KScH2As2O8 [P-1] / ML-r²SCAN / m<sub>h</sub> 11.3 mₑ
bismuth magnesium telluride (Bi<sub>2</sub>Mg<sub>8</sub>Te<sub>5</sub>) [C2, No. 5] / ML-r2SCAN+rVV10 / m<sub>h</sub> 0.95 mₑ
C<sub>11</sub>H<sub>9</sub>Cl<sub>2</sub>BrO<sub>6</sub> [P-1, No. 2] / ML-r2SCAN+rVV10 / m<sub>h</sub> 8.5 mₑ
Al1 B2 P3 [Imm2, No. 44] / ML-r²SCAN / m<sub>h</sub> 0.37 mₑ
ScSbO4 [P21/c] / ML-r²SCAN / m<sub>h</sub> 2.01 mₑ
Ra2InPuO6 [C2] / ML-r²SCAN / m<sub>h</sub> 7.0 mₑ
C<sub>8</sub>H<sub>8</sub>I<sub>2</sub>N<sub>4</sub> [P-1, No. 2] / ML-r2SCAN+rVV10 / m<sub>h</sub> 3.3 mₑ
K9Fe3Ge12O32F2 [P-1] / ML-r²SCAN / m<sub>h</sub> 25.4 mₑ
FrBeH3 [P-1] / ML-r²SCAN / m<sub>h</sub> 2.04 mₑ
cesium lithium gadolinium chloride (Cs<sub>2</sub>LiGdCl<sub>6</sub>) [R-3m, No. 166] / ML-r2SCAN+rVV10 / m<sub>h</sub> 2.88 mₑ
C1 F4 [I-43m, No. 217] / ML-r2SCAN+rVV10 / m<sub>h</sub> 12.6 mₑ
Cd1 La7 Li1 O16 Pt2 [R-3c, No. 167] / ML-r²SCAN / m<sub>h</sub> 3.6 mₑ
CsH<sub>20</sub>C<sub>12</sub>N<sub>7</sub> [Cc, No. 9] / ML-r²SCAN / m<sub>h</sub> 12.9 mₑ
InGa3S5 [C2] / ML-r2SCAN+rVV10 / m<sub>h</sub> 1.36 mₑ
calcium magnesium tungsten oxide (Ca<sub>2</sub>MgWO<sub>6</sub>) [C2/m, No. 12] / ML-r²SCAN / m<sub>h</sub> 2.57 mₑ
Ca1 Ge1 Rb2 S4 [Pmmm, No. 47] / ML-r2SCAN+rVV10 / m<sub>h</sub> 1.56 mₑ